All results below come from a machine-learned surrogate that estimates what the named method would give; none is a calculation or measurement. Some random noise has been added.

The value we adopt for the surrogate HSE06 pair stabilization energy (energy saved by combining two neutral defects into a neutral complex) of the first-neighbour pair formed by the Si-on-O substitution and P occupying one Y site in bixbyite Y2O3 is about 5.1 eV.
For Ca at a site normally held by Zn next to one N atom in place of a host O atom in InGaZnO4 (P2/m), we find the surrogate HSE06 association energy (energy released on pairing, with all species neutral) to be 0.0 eV.
Using surrogate HSE06, we find that the defect-defect binding energy for a pair of adjacent defects in wurtzite GaN comprising interstitial Au and Be on the Ga sublattice (remark: all defects neutral) is 2.8 eV.
The surrogate HSE06 prediction for the pairwise binding energy of a defect pair in Al2O3 (R-3c) with substitutional Cl on the O site next to a single F atom replacing O (remark: all defects neutral) is about 0.30 eV.
For the neutral-pair binding energy for an extra Co atom between lattice sites next to the Sc-on-Al substitution in zinc-blende AlAs, the surrogate HSE06 value is 0.6 eV.
Question: For Ti substituting for Si and interstitial Co side by side in SiC (F-43m), what is the binding energy (neutral pair relative to its separate neutral parts, positive if bound) in surrogate HSE06? Answer: 1.1 eV.
Result for InGaAs2 containing the H interstitial and Bi occupying one As site as nearest neighbours (remark: all defects neutral), surrogate HSE06 level, pairwise binding energy: 0.4 eV.
For the defect-defect binding energy for the 1NN complex of Ta at an interstitial site with one Na atom in an interstitial position in 4H-SiC (remark: all defects neutral), the surrogate HSE06 value is 1.62 eV.
We consider the Se_As substitutional defect paired with Si substituting for As at nearest-neighbour distance in In0.5Ga0.5As, with In and Ga in alternate (001) planes (the real alloy is mostly random), for which the surrogate HSE06 binding energy (energy released when two neutral defects form a neutral pair) is 0.66 eV.
